# ML estimates for possibly hypothetical materials (not simulated directly)

At the ML-r2SCAN+rVV10 level, La$_{2}$Pd$_{2}$Br$_{5}$O$_{14}$ (space group Cc) shows a formation energy of -0.95 eV/atom.